Within ML-HSE06 + SOC, the In0.625Al0.375As0.75Sb0.25/Al0.75Ga0.25As0.6875Sb0.3125 interface (substrate: GaAs(001)) (remark: this method failed a lab check) is found to have a conduction band offset ΔE_c (positive if lower in In0.625Al0.375As0.75Sb0.25) of 0.27 eV.

Al0.1875Ga0.8125As/In0.4375Al0.5625As0.5P0.5 on InP(001) was studied in ML-HSE06 + SOC (remark: this method failed a lab check), where its conduction band offset ΔE_c (positive if lower in Al0.1875Ga0.8125As) equals 0.35 eV.